Approximate values from a learned model for known or invented materials:

Q: What does ML-r²SCAN give for NbTaCaSi2C (Fmm2, orthorhombic)?
A: The intraband plasma frequency is 2.81 eV.

Q: What does ML-r²SCAN give for RuIr2ZrLa (I-4m2, tetragonal)?
A: The intraband plasma frequency is 3.59 eV.